Machine-learning estimates, not calculations

surrogate r2SCAN+rVV10 predicts that an InBi(001) (P4/nmm)/Pd3Te2(010) (Cmcm) junction has an ideal work of separation of 0.9 J m-2.

surrogate r2SCAN+rVV10 gives Pm-3m YAg(110) on R-3m SrSn2As2(0001) an ideal work of separation of 1.3 J m-2.

surrogate r2SCAN+rVV10 gives a NbRh3(100) (Pm-3m)/LaS(100) (Fm-3m) junction an ideal work of separation of 2.6 J m-2.

surrogate r2SCAN+rVV10 predicts that a Ru(0001) (P6_3/mmc)/BaCu2S2(001) (Pnma) junction (remark: this method failed a lab check: work of separation) has an ideal work of separation of 2.7 J m-2.